# Properties predicted by machine learning (not first-principles results)

Crystal, Symmetry, Method, Surface energy [J/m2]
orthorhombic IrSr2(100) surface, Pnma, ML-r²SCAN+rVV10, 0.63